- monoclinic La10GaSi5 (C2), (11-1) facet: ML-r2SCAN meta-GGA vacuum work function 2.74 eV
- cubic KBaLi6Ta2O8 (Fm-3m), (110) facet: ML-r2SCAN meta-GGA vacuum work function 2.29 eV
- hexagonal YFeAl (P63/mmc), (11-20) facet: ML-DFT (PBEsol) vacuum work function 3.82 eV
- CeVGe2 (I41/amd), (100) surface: ML-r2SCAN meta-GGA vacuum work function 3.69 eV
- Re2FeC6 (Cmcm), (150) surface: ML-r2SCAN meta-GGA vacuum work function 4.88 eV
- tetragonal ErTiMn2B7 (P4/mbm), (201) facet: ML-r2SCAN meta-GGA vacuum work function 4.25 eV
- monoclinic RhIr2Te6 (C2/m), (001) facet: ML-RPBE vacuum work function 4.75 eV
- tetragonal FeCoAs2 (I4/m), (231) facet: ML-r2SCAN meta-GGA vacuum work function 4.87 eV
- orthorhombic Gd2BeSi3 (Fmmm), (001) facet: ML-r2SCAN meta-GGA vacuum work function 3.31 eV
- Ti2Ir6H (Fm-3m), (110) surface: ML-r2SCAN meta-GGA vacuum work function 4.64 eV
- hexagonal Tm6NiSb2 (P-62m), (10-10) facet: ML-r2SCAN+rVV10 vacuum work function 3.35 eV
- orthorhombic Mg6Pd5 (Immm), (100) facet: ML-r2SCAN meta-GGA vacuum work function 3.99 eV